Q: What does ML-HSE06 give for the point defect Eu_La in La₂Pd₂O₅ (space group P4₂/m) (remark: further charges may be stable)?
A: The transition level above valence band (+1/0) is 0.23 eV.

Task: estimate the ML-r2SCAN result for Cu5Ge (space group R32).
Answer: resistivity at 300 K 8.0 μΩ cm

Task: estimate the ML-r²SCAN+rVV10 result for Ba₂CaIn₂As₄ (space group C2/m) (300 K).
Answer: isotopically pure lattice thermal conductivity 1.59 W/(m K)

Q: What does an ML model of a dielectric-dependent hybrid + SOC give for the interface of β-(Al₀.₂₅Ga₀.₇₅)₂O₃ with β-Al₁.₂₅In₀.₂₅Ga₀.₅O₃ (substrate: β-In₀.₂₅Ga₁.₇₅O₃(2̄01)) (remark: this method failed a lab check)?
A: The electron barrier from the first layer into the second is 0.46 eV.

Q: What does ML-PBEsol give for Cu2Ni2SbMoPt6 (space group P-3m1)?
A: The resistivity at 300 K is 22.7 μΩ cm.

Task: estimate the ML-r2SCAN result for Ca2Nb2O7 (space group Pna21).
Answer: mean electron mass 1.55 electron masses

Task: estimate the ML-r2SCAN result for amorphous Y45Si27La22Sr6 oxide (remark: a learned potential made the glass).
Answer: formation energy -3.47 eV/atom

Q: What does ML-r2SCAN give for the (10-1) surface of CuCoS4 (space group P21/c)?
A: The work function is 5.24 eV.

Q: What does ML-r²SCAN+U give for Ti3Sb4As2O15 (space group Pbcn) (remark: without LO-TO splitting)?
A: The top optical phonon is 920 cm⁻¹.

Q: What does ML-r²SCAN+rVV10 give for ordered CaSe₀.₅S₀.₅ (space group Pmmn) (remark: without LO-TO splitting)?
A: The top optical phonon is 273 cm⁻¹.

Q: What does ML-r2SCAN give for La₂CoSn₂Ge₄Pd (space group I4mm)?
A: The bulk modulus is 86 GPa.

Q: What does ML-HSE06 give for the point defect Mg_Ca in calcium dihydrogen diphosphate (CaH₂P₂O₇) (space group C2/c) (remark: further charges may be stable)?
A: The transition level above valence band (0/-1) is 6.55 eV.